Q: What does ML-r2SCAN+rVV10 give for Ba<sub>25</sub>O<sub>32</sub>Ra<sub>7</sub> (space group Pm-3m, cubic)?
A: The net magnetic moment is 0.00 μB per atom.

Task: estimate the ML-r²SCAN result for Cu<sub>8</sub>PtSc (space group Pmmn, orthorhombic).
Answer: states at the Fermi level 0.38 per eV per atom